Learned estimates of DFT results:

Formula	Symmetry	Functional	Remark	Result
InP/GaP0.1875As0.8125 heterojunction, coherently strained to (110)-oriented InP	-	ML-HSE06+SOC	this method failed a lab check	valence band lineup (first layer measured from the second layer) -0.53 eV
YCo7Si14Ru7Pt3	R3	ML-DFT-PBEsol	-	room-temperature resistivity 49 μΩ·cm
La3Y3AlGaBr6	P-6m2	ML-r2SCAN+rVV10	-	Drude plasma energy ħΩ_p 1.91 eV
monoclinic B12H11N3	P21	ML-r2SCAN+rVV10	-	E_form -0.18 eV per atom
Y4MgAu5	P-4m2	ML-DFT-r2SCAN	-	E_form -0.86 eV per atom
Fm-3m CoSi2(110) on F-43m GaN(110)	-	ML-r2SCAN+rVV10 with HSE06 band edges	this method failed a lab check	n-type SBH 0.71 eV
Mn16Hf7TeO32	C2/m	ML-DFT-HSE06	-	predicted bandgap energy 2.52 eV
triclinic K4Co(N3)6·2H2O	P-1	ML-DFT-r2SCAN	-	predicted bandgap energy 1.56 eV
Cu3Au(111)–SrSnO3(001) (orthorhombic perovskite type) interface	-	ML-r2SCAN+rVV10	this method failed a lab check	W_sep 1.36 J/m²
I-42m Cu2CdGeTe4(001) on C2/c LaNbO4(22-1)	-	ML-r2SCAN+rVV10 with HSE06 band edges	-	valence band lineup (film measured from the substrate) 3.36 eV
tetragonal Ni2Co5Zn2Ta2Mg4	P4/mmm	ML-DFT-r2SCAN	-	rigidity modulus 68 GPa
(SiO2)0.726(Ta2O5)0.159(B2O3)0.115 glass	-	ML-DFT-r2SCAN	a learned potential made the glass	static dielectric constant 5.98
non-crystalline Sn24.5Hf5.1Ga4.4O65.9	-	ML-r2SCAN+rVV10	a learned potential made the glass	formation energy -2.06 eV per atom
Ca(001)–TiSi2(010) (C49 structure) interface	-	ML-r2SCAN+rVV10	this method failed a lab check	W_sep 1.87 J/m²
a-SiO2/(Ga,Mo)O_x/a-HfO2 (Ga:Mo = 50:50 in the interlayer)	-	ML-DFT-r2SCAN	a learned potential made the glass; this method failed a lab check; the HfO2 is largely crystalline	shift in threshold voltage -0.018 V
Mg2Cr2O5	Pm	ML-r2SCAN+U	-	E_form -2.64 eV per atom